Estimated by a model fitted to DFT

{"compound": "alpha-quartz GeO2", "system": "C_Ge substitutional defect with the S_O substitutional defect as its nearest neighbour", "method": "ML-HSE06", "remark": "shallow levels aren't counted", "+2/+1 ionization level above the VBM [eV]": 1.74}
{"compound": "ZB InP", "system": "nearest-neighbor pair of S substituting for P and Nb in place of one In atom", "method": "surrogate HSE06", "remark": "shallow levels aren't counted", "transition level above valence band (+3/+2) [eV]": 0.13}
{"compound": "polar orthorhombic HfO2", "system": "C-on-O substitution and Lu substituting for Hf side by side", "method": "ML-HSE06", "remark": "shallow levels aren't counted", "position of the +2/+1 level above the VBM [eV]": 3.05}
{"compound": "h-BN", "system": "nearest-neighbor pair of a Cr_i interstitial and substitutional nitrogen on the boron sublattice", "method": "ML-predicted HSE06", "remark": "shallow levels aren't counted", "+1/0 charge-state transition energy above the VBM [eV]": 2.9}
{"compound": "HfZrO4", "space_group": "Pc", "system": "Sr substituting for Hf adjacent to the Be_i defect, an ordered alloy", "method": "ML-estimated HSE06", "remark": "shallow levels aren't counted", "ε(0/-2) above the valence band maximum [eV]": 4.65}
{"compound": "cubic Y2O3", "space_group": "Ia-3", "system": "F on O's site next to interstitial Li", "method": "surrogate HSE06", "remark": "shallow levels aren't counted", "transition level for 0/-1 relative to the VBM [eV]": 5.61}
{"compound": "zinc-blende ZnS", "system": "first-neighbour pair formed by the Ag-on-Zn substitution and interstitial K", "method": "ML-HSE06", "remark": "shallow levels aren't counted", "+1/0 level, VBM-referenced [eV]": 0.22}
{"compound": "2H-WS2", "system": "Ca on W's site next to Se on S's site", "method": "ML-predicted HSE06", "remark": "shallow levels aren't counted", "transition level above valence band (-1/-2) [eV]": 0.68}
{"compound": "beta-Si3N4", "system": "Cd on Si's site next to interstitial C", "method": "estimated HSE06", "remark": "shallow levels aren't counted", "location of ε(0/-1) above the valence band edge [eV]": 2.38}
{"compound": "InGaZnO4", "space_group": "P2/m", "system": "nearest-neighbor pair of interstitial O and a La_In substitution, an ordered alloy", "method": "estimated HSE06", "remark": "shallow levels aren't counted", "0/-2 level relative to the VBM [eV]": 2.62}
{"compound": "cassiterite (SnO2)", "system": "F_i interstitial beside a Ta atom occupying a Sn site", "method": "surrogate HSE06", "remark": "shallow levels aren't counted", "transition level above valence band (+1/0) [eV]": 0.63}
{"compound": "4H-SiC", "system": "nearest-neighbor pair of substitutional Ga on the Si sublattice and a Be atom occupying a C site", "method": "ML-predicted HSE06", "remark": "shallow levels aren't counted", "transition level above valence band (+1/0) [eV]": 0.41}